{"formula": "CuAlSeTe", "sg": "I212121", "xc": "ML-r2SCAN shifted to the HSE06 gap", "c-axis refractive index at 589 nm": 2.98}
{"formula": "AlAuFe6", "sg": "R-3", "xc": "ML-r2SCAN+rVV10", "VLT (10 nm film) [%]": 26.2}
{"formula": "Ba2TiO4 (dibarium titanate)", "sg": "Fd-3m", "xc": "ML-r2SCAN", "highest polar longitudinal optical phonon frequency [cm^-1]": 787}
{"formula": "N12H16B2Al", "sg": "P21/c", "xc": "ML-r2SCAN+rVV10 shifted to the HSE06 gap", "energy at which direct absorption first reaches 1 per micrometre [eV]": 5.26}
{"formula": "B6P4H5BrN", "sg": "C2/c", "xc": "ML-r2SCAN + spin-orbit coupling", "spin-splitting parameter α of the conduction band [eV Å]": 0.0000}
{"formula": "barium palladium antimonide Ba3Pd3Sb", "sg": "Cmcm", "xc": "ML-r2SCAN", "absorptive part of the interband relative permittivity at 2 eV": 12.5}
{"formula": "K3NaSbBr7", "sg": "P-31m", "xc": "ML-r2SCAN+rVV10", "predicted min. direct gap [eV]": 3.13}
{"formula": "potassium terbium copper sulfide KTb2CuS4", "sg": "Cmcm", "case": "at 300 K", "xc": "ML-r2SCAN", "lattice thermal conductivity κL [W/m-K]": 3.05}